Neural-network predictions for materials that may not exist (not calculations).

## orthorhombic CrIn4WS12 (space group P2_12_12_1)
ML-r2SCAN meta-GGA results
phonon contribution to the Helmholtz free energy (T = 1000 K): -360 meV atom⁻¹

## orthorhombic Na2SrCl4 (space group Imma)
ML-r²SCAN with spin–orbit coupling results
SOC-corrected r2SCAN band gap: 5.7 eV

## rhombohedral RaPb(BO3)2 (space group R-3), 300 K
ML-r2SCAN meta-GGA results
lattice thermal diffusivity: 1.3 mm²/s

## orthorhombic Lu2Ru3B6 (space group Cmmm)
ML-r2SCAN meta-GGA results
spin polarization of the density of states at the Fermi level: 6 %